Machine-learning estimates, not calculations

## 4H-SiC, complex of an indium substitutional on silicon and a germanium substitutional on silicon (In_Si–Ge_Si)
ML-DFT-HSE06 results
pairing energy (positive = bound) for Ge_Si⁰ + In_Si⁰ ⇌ (Ge_Si-In_Si)⁰: -0.07 eV

## corundum (Al₂O₃), complex of an aluminum vacancy defect and a sodium substitutional on aluminum (Vac_Al–Na_Al)
ML-DFT-HSE06 results
remark: shallow levels aren't counted
triple donor level (2+/3+) above Ev: 0.12 eV

## monoclinic HfO2 [P21/c], Si on Hf's site next to interstitial Be
estimated DFT-HSE06 results
pairing energy (positive = bound) for Si_Hf⁻ + Beᵢ⁰ ⇌ (Si_Hf-Beᵢ)⁻: 1.63 eV

## monoclinic ZrO₂, complex of a silicon substitutional on zirconium and a germanium substitutional on zirconium (Si_Zr–Ge_Zr)
ML-DFT-HSE06 results
pairing energy (positive = bound) for Ge_Zr⁺ + Si_Zr⁺ ⇌ (Ge_Zr-Si_Zr)²⁺: 0.43 eV